Output of a DFT surrogate for known or invented materials (not calculations).

[ML-r2SCAN+rVV10] Immm LiC(101) on an Im3̄m W(110) substrate (remark: this method failed a lab check): work of separation = 2.12 J/m²
[ML-DFT (r2SCAN)] amorphous In65Si20Ta8Ge7 oxide (remark: a learned potential made the glass): static dielectric constant = 13.3
[ML-hybrid DFT (HSE06)] BaBr₂Ca₂Ge₂O₆ (110) surface in Cmcm, from the bulk band edges: ionization energy = 7.68 eV
[ML-r2SCAN, quasi-harmonic to first order] FeHfMo in Imma: mean linear thermal expansion at 300 K by r2SCAN = 6.6 10⁻⁶/K
[ML-DFT (r2SCAN)] B₃Cu₂Ir₄ (013) surface in Amm2: surface energy = 2.11 J/m²
[ML-hybrid DFT (HSE06)] Y3Nb3Si7NiO25 in C2: predicted band gap = 1.62 eV
[ML-r2SCAN+rVV10] AuHg₂Rh₃Y₂ in P4̄m2: predicted band gap = 0.00 eV
[ML-r2SCAN+rVV10] Hf₂O₆Sn in P2₁/c: formation energy = -3.18 eV per atom
[ML-DFT (r2SCAN)] B₁₀Co₁₅Cr₄GaMg₃Sc₆ (101̄1) surface in P6̄m2: surface energy = 2.22 J/m²
[ML-DFT (r2SCAN)] glassy C₁₃H₁₇N₃₅Si₃₅ (2.765 g/cm3) (remark: a learned potential made the glass): static dielectric constant = 8.2
[ML-DFT (r2SCAN)] Ga₄Nb₃Rh₁₁ (010) surface in Cmmm: surface energy = 1.83 J/m²
[ML-r2SCAN+rVV10] glassy SnO₂–Sc₂O₃–La₂O₃ (76.5 mol% SnO₂, 14.2 mol% Sc₂O₃, 9.3 mol% La₂O₃) (remark: a learned potential made the glass): Young's modulus = 119 GPa
[ML-DFT (r2SCAN)] AuIS₃ in Pmna: hole mass = 1.05 m_e
[ML-r2SCAN with HSE06's shift] glassy HfO₂–TiO₂–BaO (66 mol% HfO₂, 22 mol% TiO₂, 12 mol% BaO) (remark: a learned potential made the glass; this method failed a lab check): predicted Tauc gap = 4.46 eV
[ML-r2SCAN+rVV10 with HSE06 band edges] Pm-3m YPd3(110) on I4/mmm Bi2O2Se(101) (remark: this method failed a lab check): electron barrier = -0.56 eV
[ML-DFT-PBEsol] Co23B6 in Pc: shear modulus = 110 GPa
[ML-r2SCAN+rVV10] Ti(0001) contact to single-layer BiOBr: unrelaxed work of separation = 2.52 J/m²
[ML-DFT (r2SCAN)] Ag₃BS₃ in P4₂/mnm: static dielectric constant = 11.6
[ML-HSE06 with spin–orbit coupling] Sn/Si0.90625Ge0.09375 on Si(110) (remark: this method failed a lab check): hole barrier from the first layer into the second = 1.13 eV
[ML-r2SCAN with HSE06 band edges] As₅In₆KTe₂ in Ibam, As vacancy, at the defect's most favorable μ limit (remark: further charges may be stable): formation energy with Fermi level in mid gap = 1.37 eV
[an ML model of a dielectric-dependent hybrid with spin–orbit coupling] KNbO₃/PbZrO₃, (001) orientation, at the in-plane lattice constant of Ca₀.₅Pb₀.₅Zr₀.₇₅Ti₀.₂₅O₃ (remark: this method failed a lab check): electron barrier from the first layer into the second = 1.24 eV
[ML-r2SCAN+rVV10] P6₃/mmc Ru(101̄1) on an Imma SiB₃(110) substrate (remark: this method failed a lab check): work of separation = 4.14 J/m²
[ML-r2SCAN with HSE06 band edges] NiSb₂ contact to InAlAs₂(001) (remark: this method failed a lab check): electron barrier = 0.71 eV
[ML-r2SCAN+U] FeMgO₄Sc (110) surface in Imma: ionization energy = 5.27 eV
[ML-r2SCAN+rVV10] glassy Si₁₅Sb₃₁Se₅₄ (at.%) (remark: a learned potential made the glass): Young's modulus = 17.2 GPa
[ML-r2SCAN+rVV10 with HSE06 band edges] P-3m1 ZrSe2(0001) on Fd-3m Ge(111): valence offset (film less substrate) = -0.37 eV
[ML-r2SCAN+rVV10] P21/m ZrSe3(001) on Immm Sr2PdO3(001) (remark: this method failed a lab check): work of separation = 0.55 J/m²
[ML-DFT (r2SCAN)] glassy Si₀.₅₈Ba₀.₂₅B₀.₁₇O₀.₅₉N₀.₇₂ (remark: a learned potential made the glass): static dielectric constant = 9.3
[ML-DFT (r2SCAN)] O₅Sb₂ in C2/m: static dielectric constant = 11.0
[ML-r2SCAN+rVV10 with HSE06 band edges] Ir(111) on GaN(11−20) (wurtzite structure): electron barrier = 1.53 eV
[ML-hybrid DFT (HSE06)] ordered SrSe₀.₂S₀.₈ in C2/m: predicted band gap = 3.29 eV
[ML-HSE06 with spin–orbit coupling] Ge/In₀.₁₈₇₅Al₀.₃₁₂₅Ga₀.₅As, (001) orientation, at the in-plane lattice constant of Si₀.₂₅Ge₀.₇₅ (remark: this method failed a lab check): electron barrier from the first layer into the second = 0.08 eV